Estimates only: a machine-learned model predicted what each named method would give, and no value below is a calculation or measurement. Some random noise has been added.

When P substituting for Ge sitting between the CaGe film and the Ge(001) surface (remark: an idealized interface) is treated with ML-r2SCAN, the best-site segregation energy (interface minus semiconductor interior) is -1.5 eV.
The entry for the H interstitial at the boundary between Si(001) and a film of ScNiGa$_2$ (remark: an idealized interface) records the ML-r2SCAN segregation energy (energy change on moving the dopant from inside the semiconductor to its most stable interface site) as about -1.29 eV.
[ML-r2SCAN+rVV10] The relaxed work of separation (cost per unit area of detaching the film, with the impurity on the more favourable face) for the In(101)/Ta-ended tungsten carbide-type TaN(0001) stack with S at 4.5 atoms per nm² between the layers (remark: this method has passed no lab check, and failed one on pairs that react) is about 1.5 J/m2.
Note on a single F interstitial at the plane of contact between V and Si(110) (remark: an idealized interface): segregation energy (minimum dopant energy over interface sites minus its energy within the semiconductor) with ML-r2SCAN is -0.9 eV.
The ML-r2SCAN functional places the segregation energy (best interface site versus semiconductor bulk, negative values favour pile-up) for the amorphous Nb$_2$O$_5$/Si(001) interface with one vanadium atom in an interstitial position (remark: an idealized interface; a learned potential made the glass) at -0.47 eV.
We consider the Cr(110)/MgO(110) junction incorporating N at a dose of 8.0e14 cm^-2 (remark: not checked against measurements), for which the ML-r2SCAN work of separation is 1.30 J/m2.
ML-HSE06 | the F_i-Ti_i associate in monoclinic HfO2 | complex binding energy for neutral defects (positive means attraction) | 5.12 eV
The ML-HSE06 number for the binding energy Eb for neutral defects (positive if bound) of a defect pair of Ca on the In site and Ag at an interstitial site in CuAu-I ordered In0.5Ga0.5As (ordered alloy) is 1.0 eV.
